A fitted model's guesses for known or invented materials (not simulated directly).

[ML-r2SCAN] amorphous Si72Y18Sc10 oxide (remark: a learned potential made the glass): predicted gap with tail states = 4.64 eV
[ML-HSE06] a-Se-Ge (41 at.% Ge, balance Se) (remark: a learned potential made the glass): predicted band gap excluding tail states = 2.05 eV
[ML-r2SCAN+D3] amorphous Si15Sb13Te52Se20 (remark: a learned potential made the glass): predicted band gap excluding tail states = 1.26 eV
[ML-r2SCAN+D3] a-Se-Te-Si-Ge (27 at.% Te, 17 at.% Si and 8 at.% Ge, balance Se) (remark: a learned potential made the glass): predicted band gap excluding tail states = 1.51 eV
[ML-r2SCAN+D3] a-Si-Ge (18 at.% Ge, balance Si) (remark: a learned potential made the glass): predicted band gap excluding tail states = 1.73 eV
[ML-r2SCAN] a-GaLaAlON (24.4 at.% Ga, 16.1 at.% La, 3 at.% Al, 39 at.% O and 17.5 at.% N) (remark: a learned potential made the glass): predicted gap with tail states = 2.70 eV
[ML-r2SCAN] amorphous Al69Ti31 oxynitride with 6% N (remark: a learned potential made the glass): predicted gap with tail states = 2.76 eV
[ML-r2SCAN] amorphous silicon yttrium aluminum oxide (Si0.56Y0.38Al0.06O1.78) (remark: a learned potential made the glass): predicted gap with tail states = 4.68 eV
[ML-HSE06] amorphous aluminum magnesium silicon oxide (Al0.41Mg0.32Si0.27O1.475) (remark: a learned potential made the glass): predicted gap with tail states = 5.22 eV
[ML-HSE06] amorphous tellurium aluminum magnesium oxide (Te0.55Al0.24Mg0.21O1.67) (remark: a learned potential made the glass): predicted gap with tail states = 3.76 eV
[ML-r2SCAN+D3] a-Se-Ge-As-Si (28 at.% Ge, 21 at.% As and 15 at.% Si, balance Se) (remark: a learned potential made the glass): predicted band gap excluding tail states = 1.44 eV
[ML-r2SCAN] a-GeTiON (32.8 at.% Ge, 3.6 at.% Ti, 45.2 at.% O and 18.4 at.% N) (remark: a learned potential made the glass): predicted gap with tail states = 2.34 eV
[ML-r2SCAN] a-SiLaON (29.3 at.% Si, 7.8 at.% La, 47.8 at.% O and 15.1 at.% N) (remark: a learned potential made the glass): predicted gap with tail states = 3.48 eV
[ML-r2SCAN] amorphous Si85Sc15 oxide (remark: a learned potential made the glass): predicted gap with tail states = 4.61 eV
[ML-r2SCAN+D3] amorphous Ge19As15Te66 (remark: a learned potential made the glass): predicted band gap excluding tail states = 0.97 eV
[ML-r2SCAN+D3] amorphous Mg42Se45S13 (remark: a learned potential made the glass): predicted band gap excluding tail states = 2.69 eV
[ML-r2SCAN] a-Si-Sr-Mg-O (cation ratio Si:Sr:Mg = 84:10:6) (remark: a learned potential made the glass): predicted gap with tail states = 4.48 eV
[ML-r2SCAN] amorphous Si88Sc9Y3 oxide (remark: a learned potential made the glass): predicted gap with tail states = 4.80 eV
[ML-r2SCAN] amorphous S86Al14 oxide (remark: a learned potential made the glass): predicted gap with tail states = 4.26 eV
[ML-r2SCAN+D3] a-Te-As-Ge-Ga (17 at.% As, 7 at.% Ge and 6 at.% Ga, balance Te) (remark: a learned potential made the glass): predicted band gap excluding tail states = 0.96 eV
[ML-r2SCAN] amorphous Si68Y32 oxynitride with 40% N (remark: a learned potential made the glass): predicted gap with tail states = 3.52 eV
[ML-HSE06] a-Te-Si-Ga (15 at.% Si and 9 at.% Ga, balance Te) (remark: a learned potential made the glass): predicted band gap excluding tail states = 1.44 eV
[ML-HSE06] a-Se-S-As (32 at.% S and 26 at.% As, balance Se) (remark: a learned potential made the glass): predicted band gap excluding tail states = 2.41 eV
[ML-HSE06] a-SiYLaON (23 at.% Si, 9 at.% Y, 7 at.% La, 43.3 at.% O and 17.7 at.% N) (remark: a learned potential made the glass): predicted gap with tail states = 4.46 eV
[ML-HSE06] amorphous tantalum silicon scandium oxide (Ta0.52Si0.38Sc0.1O2.21) (remark: a learned potential made the glass): predicted gap with tail states = 4.95 eV
[ML-r2SCAN] amorphous silicon yttrium titanium oxide (Si0.55Y0.3Ti0.15O1.85) (remark: a learned potential made the glass): predicted gap with tail states = 3.39 eV
[ML-HSE06] a-Se-Ge-Sb (20 at.% Ge and 9 at.% Sb, balance Se) (remark: a learned potential made the glass): predicted band gap excluding tail states = 2.22 eV
[ML-HSE06] a-TiSiON (22.8 at.% Ti, 13.4 at.% Si, 46.6 at.% O and 17.2 at.% N) (remark: a learned potential made the glass): predicted gap with tail states = 2.96 eV
[ML-HSE06] a-AlMgON (25.2 at.% Al, 22.4 at.% Mg, 36.7 at.% O and 15.7 at.% N) (remark: a learned potential made the glass): predicted gap with tail states = 3.45 eV
[ML-r2SCAN] amorphous Si49Al38Sr13 oxynitride with 6% N (remark: a learned potential made the glass): predicted gap with tail states = 3.91 eV
[ML-HSE06] amorphous lanthanum strontium silicon oxide (La0.55Sr0.23Si0.22O1.495) (remark: a learned potential made the glass): predicted gap with tail states = 4.98 eV
[ML-HSE06] a-Se-As (45 at.% As, balance Se) (remark: a learned potential made the glass): predicted band gap excluding tail states = 2.15 eV